Machine-learning estimates (not calculations):

We ran ML-r2SCAN on Gd$_3$InO$_6$ [P2$_1$/c, #14] (at 300 kelvin) and found that its frequency below which heat is carried (50%) is 48.3 cm-1. We ran ML-r2SCAN+rVV10 on BaSrBeAsSb [Cmc2$_1$, #36] (at 300 kelvin) and found that its frequency below which heat is carried (50%) is 45.2 cm-1. When BaSnNa$_2$Se$_2$F$_2$ [P4mm, #99] (at 300 kelvin) is calculated with ML-r2SCAN, the frequency below which heat is carried (50%) is 43.7 cm-1. We ran ML-r2SCAN on In2Bi4W4O21 [Pbcn] (at 300 K) and found that its frequency below which heat is carried (50%) is 44.7 cm-1. When NbNaTe2 [P63/mmc] (at 300 K) is calculated with ML-r2SCAN, the frequency below which heat is carried (50%) is 62.3 cm-1. We ran ML-r2SCAN+rVV10 on LiCaCuAu$_2$S$_3$ [P1, #1] (at 300 kelvin) and found that its frequency below which heat is carried (50%) is 28.5 cm-1. We ran ML-r2SCAN on GdV7O19 [P-6c2] (at 300 K) and found that its frequency below which heat is carried (50%) is 54.3 cm-1. When SnAlF$_5$ [C2/c, #15] (at 300 kelvin) is calculated with ML-r2SCAN+U, the frequency below which heat is carried (50%) is 83.7 cm-1. We ran ML-r2SCAN on NaSr$_3$PoRhO$_8$ [P2/c, #13] (at 300 kelvin) and found that its frequency below which heat is carried (50%) is 47.3 cm-1. When CuSbTe2 [Pnma] (at 300 K) is calculated with ML-r2SCAN+rVV10, the frequency below which heat is carried (50%) is 25.9 cm-1. We ran ML-r2SCAN+rVV10 on VP2Te6 [P63/mmc] (at 300 K) and found that its frequency below which heat is carried (50%) is 30.8 cm-1. When Bi$_3$In$_5$O$_{12}$ [Amm2, #38] (at 300 kelvin) is calculated with ML-r2SCAN, the frequency below which heat is carried (50%) is 38.9 cm-1. We ran ML-r2SCAN on CaHgO8SeZn7 [P1] (at 300 K) and found that its frequency below which heat is carried (50%) is 46.9 cm-1. We ran ML-r2SCAN+rVV10 on PtSiO$_4$ [C2/m, #12] (at 300 kelvin) and found that its frequency below which heat is carried (50%) is 92 cm-1. When La$_2$MnO$_4$(AsO$_4$) [P$\bar{3}$m1, #164] (at 300 kelvin) is calculated with ML-r2SCAN+U, the frequency below which heat is carried (50%) is 55.2 cm-1. When SrAc$_3$LaH$_{14}$ [Pna2$_1$, #33] (at 300 kelvin) is calculated with ML-r2SCAN, the frequency below which heat is carried (50%) is 48.1 cm-1.